Surrogate-model predictions for materials that may not exist (not calculations)

Crystal, Symmetry, Case, Functional, Remark, Result
Pb3AsTe2, Immm, -, ML-r2SCAN+rVV10, -, estimated band gap 0.00 eV
crystalline Nb3TiC4 on amorphous HfO2, -, -, ML-r2SCAN, a learned potential made the glass, unrelaxed work of separation 1.55 J m⁻²
Li2MgBr4, Cmmm, Y on Li's site, ML-r2SCAN with HSE06 band edges, further charges may be stable, trap level Et − Ev (0/−) 5.73 eV
Ba2K2O3, I2_13, "neutral O vacancy, at the O-rich extreme", ML-r2SCAN+rVV10, -, formation enthalpy 5.40 eV
ScZrO3, C2/c, (10-1) surface, ML-r2SCAN+U, -, γ_surf 1.26 J m⁻²
"P31c Si3N4(10-10) on R-3m CuRhO2(10-11), fit 2", -, -, ML-r2SCAN+rVV10 with HSE06 band edges, -, valence band offset ΔEv (positive if lower in CuRhO2) -0.38 eV
ordered Mg0.2Zn0.8O, P3m1, H interstitial defect, ML-HSE06, further charges may be stable, trap level Et − Ev (+/0) 2.69 eV
HfI6Rb2, Fm-3m, -, ML-HSE06, -, electronic contribution to the dielectric constant 3.89
Al3Ir8Te19, Pmn2_1, -, ML-r2SCAN+rVV10, without LO-TO splitting, maximum zone-center phonon frequency (no LO-TO splitting) 320 1/cm
In3Mo6Pd4Ti4, Im-3m, -, ML-r2SCAN, -, bulk modulus K 177 GPa
Ag2F6V, P4_2/mnm, -, ML-HSE06, -, electronic contribution to the dielectric constant 2.70
F30O6Te7 (2-1-13), R-3, -, ML-r2SCAN+rVV10, -, E_vac − E_VBM 10.06 eV
β-Al0.5In0.25Ga1.25O3/β-(AlxGa1−x)2O3 (x = 0.375) interface on β-Al1.25In0.5Ga0.25O3(001), -, -, an ML model of a dielectric-dependent hybrid with spin–orbit coupling, this method failed a lab check, valence band offset ΔEv (positive if lower in β-Al0.75Ga1.25O3) 0.10 eV
S4SiV2, Fd-3m, -, ML-r2SCAN, -, electronic contribution to the dielectric constant from r2SCAN 9.1
stillwellite-type BLaO5Si, P3_1, -, ML-r2SCAN, -, electronic contribution to the dielectric constant from r2SCAN 3.29
Fe3KO5, R32, -, ML-r2SCAN, -, bulk modulus K 72 GPa
BaIO7PSr, P-1, -, ML-r2SCAN, -, effective mass of holes 5.0 m_0
La2Rh3Zn, R-3m, "pair of Rh_Zn and Zn_Rh antisite defects, charge: 0", ML-r2SCAN, -, formation energy of a close antisite pair 0.93 eV
In0.25Ga0.75As/In0.1875Al0.125Ga0.6875As on GaAs(001), -, -, ML-HSE06 with spin–orbit coupling, this method failed a lab check, conduction band offset ΔEc (positive if lower in In0.25Ga0.75As) 0.18 eV
Ti5O9, P-1, "neutral O vacancy, O-rich", ML-r2SCAN, -, formation enthalpy 5.75 eV
amorphous AlO0.88N0.41, -, -, ML-r2SCAN, a learned potential made the glass, formation energy E_f -2.44 eV atom⁻¹
In4LaZn (112), Cmcm, -, ML-r2SCAN, -, γ_surf 0.62 J m⁻²
single-layer tungsten disulfide/tungsten disilicide (110) interface, -, -, ML-r2SCAN+rVV10, -, unrelaxed work of separation W_sep 0.69 J m⁻²
a-SiO2/a-HfO2 (Tl oxide layer), -, -, ML-r2SCAN, a learned potential made the glass; this method failed a lab check; the HfO2 is largely crystalline, Vth shift -1.157 V